YCu2 in contact with diamond(111) by ML-r2SCAN with HSE06 band edges (remark: this method failed a lab check) -> Schottky barrier height for electrons 4.09 eV
V2Ga5 on AlN(10-10) by ML-r2SCAN with HSE06 band edges (remark: this method failed a lab check) -> Schottky barrier height for electrons 2.46 eV
Pd2B in contact with AlAs(110) by ML-r2SCAN with HSE06 band edges (remark: this method failed a lab check) -> Schottky barrier height for electrons 0.92 eV
TiB2 in contact with 4H-SiC(0001) by ML-r2SCAN with HSE06 band edges (remark: this method failed a lab check) -> Schottky barrier height for electrons 0.88 eV
PtBi2 in contact with β-Ga2O3(100) by ML-r2SCAN with HSE06 band edges (remark: this method failed a lab check) -> Schottky barrier height for electrons 0.50 eV
ScRu in contact with α-Ga2O3(11-20) by ML-r2SCAN with HSE06 band edges (remark: this method failed a lab check) -> Schottky barrier height for electrons 0.34 eV
CuZn on InAs(110) by ML-r2SCAN with HSE06 band edges (remark: this method failed a lab check) -> Schottky barrier height for electrons -0.39 eV
MgEr in contact with diamond(111) by ML-r2SCAN with HSE06 band edges (remark: this method failed a lab check; 4f levels left out) -> Schottky barrier height for electrons 4.24 eV
Ti2Pd3 in contact with AlN(0001) by ML-r2SCAN with HSE06 band edges (remark: this method failed a lab check) -> Schottky barrier height for electrons 2.88 eV
V3Pd on AlN(0001) by ML-r2SCAN with HSE06 band edges (remark: this method failed a lab check) -> Schottky barrier height for electrons 2.59 eV
TiNi2Ga in contact with SiGe(110) by ML-r2SCAN with HSE06 band edges (remark: this method failed a lab check) -> Schottky barrier height for electrons 0.55 eV
PdGa5 in contact with Si(111), with Zr segregated at the interface by ML-r2SCAN with HSE06 band edges (remark: this method failed a lab check) -> Schottky barrier height for electrons 0.46 eV